Surrogate-model predictions

compound, symmetry, case, method, fixed-charge binding energy for Sn_C(0) + v_C(+2) → Sn_C–v_C(+2) [eV]
4H-SiC, P63mc, C vacancy directly beside Sn substituting for C, surrogate HSE06, 2.08